Estimates from a network trained on simulations (not calculations).

formula, symmetry, functional, electrical resistivity at 300 K [μΩ cm]
VNb₂Se₆, P1̄, ML-r²SCAN, 206